Surrogate-model predictions:

ML-r2SCAN predicts that tetragonal Zn3Ga12Ru5C10 (P4/nmm) has an estimated electronic band gap of 0.0 eV.
ML-HSE06 with spin-orbit coupling where it matters, over all directions gives monoclinic ScGaN2 (Cm) an electron effective mass of 0.4 mₑ.
ML-r2SCAN with HSE06 band edges predicts that the point defect In_{Sn} in cubic HfNiSn (F-43m) (remark: further charges may be stable) has a (0/−) thermodynamic transition level above the valence band edge of 0.0 eV.
ML-RPBE gives the (201) facet of tetragonal YIn2Sn3Rh4 (P4/nmm) an adsorption energy of CH3 calculated with the RPBE functional of 0.8 eV.
ML-r2SCAN+rVV10 gives amorphous In58Ge35Zr7 oxide (remark: a learned potential made the glass) a formation energy E_f of -1.9 eV per atom.
ML-r2SCAN+rVV10 predicts that a-In0.19As0.24S0.57 (remark: a learned potential made the glass) has a mass per unit volume of 3.8 g/cm³.
ML-r2SCAN gives monoclinic LiCaGaN2 (P2_1/c) a K0 of 117 GPa.
ML-r2SCAN gives Ge3Sb4Se9Te3 (R3c) a K0 of 19 GPa.
ML-r2SCAN+rVV10 predicts that BaAgI3 (C2/m) has an estimated electronic band gap of 3.1 eV.
ML-r2SCAN gives tetragonal V3Mn2Rh (P4/mmm) a rigidity modulus of 81 GPa.
ML-r2SCAN+rVV10 with HSE06 band edges predicts that the point defect H_{i} in monoclinic Bi3InSn2Se8 (C2/m) (at the allowed chemical potentials that minimize its formation energy) (remark: further charges may be stable) has a defect formation energy with EF halfway between the VBM and CBM of 1.0 eV.
ML-r2SCAN+rVV10 gives a-HfLaSiOxNy (Hf:La:Si = 83:9:8, O:N = 50:50) (remark: a learned potential made the glass) a mass per unit volume of 9.2 g/cm³.